Predictions of a model fitted to DFT for possibly hypothetical materials (not first-principles results):

ML-HSE06 with spin–orbit coupling gives the junction between Ga0.25In0.75As and Mg0.375Hg0.625Se, pseudomorphic on InP(001) (remark: this method failed a lab check) a hole barrier from In0.75Ga0.25As into Hg0.625Mg0.375Se of 0.58 eV.
ML-r2SCAN meta-GGA gives RhTe2 (space group Pnma) an elastic shear modulus of 40.0 GPa.
ML-r²SCAN+rVV10 gives trigonal KY2AsTe2 (space group No. 164) a heat of formation of -1.69 eV per atom.
ML-r2SCAN meta-GGA gives orthorhombic SrNiGe (space group No. 62) an average linear thermal expansion coefficient at 300 K of 14.7 10⁻⁶/K.
an ML model of a learned potential gives amorphous germanium-selenium (8 at.% Ge and 92 at.% Se) a density (d) of 4.02 g cm⁻³.
ML-r²SCAN+rVV10 predicts that the (112) surface of YGaMn2 (space group P4/mmm) has an electron work function of 3.51 eV.
ML-r²SCAN+rVV10 predicts that orthorhombic Sr2AuBa (space group No. 63) has a plasma energy ħω_p of 2.37 eV.
an ML model of a dielectric-dependent hybrid with spin–orbit coupling predicts that the junction between SrHf0.5Zr0.5O3 and LaSc0.5Al0.5O3, pseudomorphic on NaNbO3(001) (remark: this method failed a lab check) has a hole barrier from SrZr0.5Hf0.5O3 into LaAl0.5Sc0.5O3 of -0.38 eV.
ML-r²SCAN+rVV10 with HSE06 band edges predicts that the SnWO4 (110)/InP (110) heterointerface has a hole barrier from SnWO4 into InP of -0.71 eV.
ML-r2SCAN meta-GGA gives Ag3FeGe (space group Cmcm) a heat of formation of 0.15 eV per atom.
ML-r²SCAN+rVV10 predicts that the Pt (100)–1L-MoS2 interface has an ideal work of separation (unrelaxed) of 1.68 J/m2.
ML-r²SCAN, averaged at 300 K, over all directions gives Tl3VS4 (space group I-43m) a direction-averaged hole mass of 1.28 m0.